ML estimates for possibly hypothetical materials (not first-principles results)

We ran ML-DFT (r2SCAN) on Be3Ni on top of amorphous Al2O3 (remark: a learned potential made the glass; this method failed a lab check) and found that its effective work function is 3.75 eV.
We ran ML-DFT (r2SCAN) on Bi2CuF11 (P-1) and found that its plasma frequency is 1.01 eV.
We ran ML-r2SCAN with HSE06's shift on amorphous Hf74La19Ba7 oxide (remark: a learned potential made the glass; this method failed a lab check) and found that its estimated Tauc gap is 5.51 eV.
When Ir3Lu on amorphous HfO2 with 7 O/nm² between them is calculated with ML-DFT (r2SCAN) (remark: a learned potential made the glass; this method failed a lab check), the effective work function is 4.81 eV.
When Li6Mn2ON2S (P4mm) is calculated with ML-DFT (r2SCAN) (remark: without LO-TO splitting), the top optical phonon is 712 cm⁻¹.
When amorphous Ir–Fe–Ge–B (43 at.% Ir, 18 at.% Fe, 12 at.% Ge and 27 at.% B) is calculated with ML-DFT (r2SCAN) (remark: a learned potential made the glass), the formation energy is -0.10 eV/atom.
We ran ML-r2SCAN with HSE06's shift on amorphous Si75B11Ge10Zn4 oxide (remark: a learned potential made the glass; this method failed a lab check) and found that its estimated Tauc gap is 6.32 eV.
We ran ML-r2SCAN+rVV10 on amorphous Hf68Ba24Si6B2 oxide (remark: a learned potential made the glass) and found that its Young's modulus is 94 GPa.
When MgPd(110) on a TeO2(101) substrate, lattice match 2 is calculated with ML-r2SCAN+rVV10 (remark: this method failed a lab check), the work of separation is 1.49 J/m².
We ran ML-hybrid DFT (HSE06) on MnClF8 (Pcca) and found that its estimated band gap is 3.39 eV.
We ran ML-r2SCAN+rVV10 on Mn12As3PSe6 (Cm) and found that its energy of formation is -0.67 eV per atom.
We ran ML-DFT (r2SCAN) on amorphous Ge–Si (64 at.% Ge and 36 at.% Si) (remark: a learned potential made the glass) and found that its static dielectric constant is 18.6.